Estimated by a model fitted to DFT

crystal & theory & remark & work of interfacial separation [J/m²] \\
\hline
Pbam Ru5Si3(010) on Im-3m Li(110) & ML-estimated r2SCAN+rVV10 & - & 2.57 \\
Fm-3m Al(100) on Fd-3m NdPt2(100) & ML-estimated r2SCAN+rVV10 & - & 3.59 \\
I-4 ZnAl2Se4(100) on Fm-3m AgCl(100) & ML-estimated r2SCAN+rVV10 & - & 0.32 \\
P-6m2 TaN(10-11) on Pnma CaH2(011) & ML-estimated r2SCAN+rVV10 & this method failed a lab check: work of separation & 2.36 \\
I4/mcm Zr2Ni(110) on Pnnm CrB4(001) & ML-estimated r2SCAN+rVV10 & - & 5.13 \\
P4_2/mmc PtS(100) on P-3m1 CaMg2N2(0001) & ML-estimated r2SCAN+rVV10 & - & 2.15 \\
R-3m AgScO2(01-12) on R-3m NaRhO2(10-14) & ML-estimated r2SCAN+rVV10 & - & 2.01 \\
Pnnm NiSb2(110) on I4mm BaSrTi2O6(100) [perovskite (110)] & ML-estimated r2SCAN+rVV10 & this method failed a lab check: work of separation & 0.81 \\